Task: estimate the ML-r2SCAN meta-GGA result for CFe5Ga2Ge4La (Imm2).
Answer: plasma frequency ω_p 1.52 eV

Task: estimate the ML-r2SCAN+rVV10 with HSE06 band edges result for a P monovacancy (V_P) in O2P2Sr5 (Ima2) (at the chemical potential limit most favorable to the defect) (remark: further charges may be stable).
Answer: defect formation energy E^f for a mid-gap Fermi level 0.17 eV

Task: estimate the ML-r2SCAN+rVV10 result for Pmc21 ScAlN2(010) [wurtzite (10-10)] on I4/mmm Pt2Si(112) (remark: this method failed a lab check).
Answer: work of separation per unit area 2.40 J m-2

Task: estimate the ML-r2SCAN meta-GGA result for amorphous Ge24Si31Te45 (remark: a learned potential made the glass).
Answer: static relative permittivity ε_r 16.8

Q: What does ML-r2SCAN meta-GGA give for a neutral Ni vacancy in Mg2Zr3Ni12Te3Pd2 (F-43m) (Ni-rich)?
A: The E_f is 0.40 eV.

Task: estimate the ML-r2SCAN meta-GGA result for IrLa2Sr (Pnma).
Answer: predicted energy gap 0.00 eV

Task: estimate the ML model of an optimally tuned hybrid with spin-orbit coupling result for Hg2Be3SeS4 (I-4m2).
Answer: predicted energy gap 2.42 eV

Task: estimate the ML-r2SCAN meta-GGA result for a (010)-oriented N2O3Ta surface (Cmcm).
Answer: γ_surf 0.28 J m-2